Cu$_{2}$PbO$_{3}$ (Pmmn, No. 59) by ML-r²SCAN+U (remark: without LO-TO splitting) -> highest zone-center phonon 616 cm-1
Ge(001) contacted by Ni$_{3}$Sb by ML-r²SCAN with HSE06 band edges (remark: this method failed a lab check) -> electron barrier 0.61 eV
GaSb$_{0.5625}$As$_{0.4375}$/Al$_{0.5625}$Ga$_{0.4375}$As$_{0.625}$Sb$_{0.375}$ heterojunction, strained to InP (001) by ML-HSE06+SOC (remark: this method failed a lab check) -> electron barrier from the first layer into the second 0.40 eV
Si$_{58}$Sn$_{11}$Te$_{27}$Zr$_{4}$ glass by ML-r²SCAN+rVV10 (remark: a learned potential made the glass) -> formation energy 0.04 eV/atom